Neural-network predictions for real and hypothetical materials.

[ML-r²SCAN+rVV10] LaCaKBr6 [P3], neutral V_K, K-rich: formation energy E_f = 5.40 eV
[ML-r2SCAN] NdAs3S6 [P21/m], at 300 K: isotopically pure κph = 1.55 W/m·K
[ML-r2SCAN] Al3Ga3P3Au2 [P-3m1], (10-11)-oriented surface: E_surf = 0.80 J m⁻²
[ML-r²SCAN with hybrid band edges] interface between amorphous LaTe1.09N0.27 and 4H-SiC (remark: a learned potential made the glass; this method failed a lab check): ΔEc (barrier for electrons) = 0.02 eV
[ML-r2SCAN] Ti3Pr4O12 [R-3]: ion-clamped dielectric constant (r²SCAN) = 5.44
[ML-r2SCAN] Ga3Ni2Nd3 [Cmcm]: heat of formation = -0.58 eV per atom
[ML-r²SCAN+U] MoCoMn4O10 [P-1]: electron band mass = 1.97 m₀
[ML-r²SCAN+U and HSE06] CrFeCo2Ni2O8 [C2221]: static dielectric constant ε0 = 11.2
[ML-r2SCAN] GaScS3 [P63/mmc], (10-10)-oriented surface: IP = 6.15 eV
[ML-RPBE] Pt9Ir6Tc10In5 [C2/m], (10-1)-oriented surface: *OH adsorption energy ΔE from RPBE = -0.17 eV
[ML-DD-r²SCANH] CuLa2LiO2Te2 [Ama2]: estimated band gap Eg = 2.60 eV
[ML-r²SCAN+rVV10] CaHCl in bilayer form (remark: this method failed a lab check): work of separation = 0.363 J m⁻²
[ML-HSE06+D3] CrO3 [Pnma]: heat of formation = -1.54 eV per atom
[ML-r²SCAN+rVV10 with HSE06 band edges] CuGaZrSe3 [R3], Zr on Cu's site, in the growth that favours it most (remark: further charges may be stable): formation energy with the Fermi level at midgap = 1.96 eV
[ML-r2SCAN] ordered Ca0.625Sr0.375 [Pmm2]: modulus of rigidity = 6.9 GPa
[an ML model of the study of adsorption in HSE06 (starting from r²SCAN's structures)] Ni6NdCa [R-3m], (01-15)-oriented surface: HSE06 ΔE_ads(O) = -1.37 eV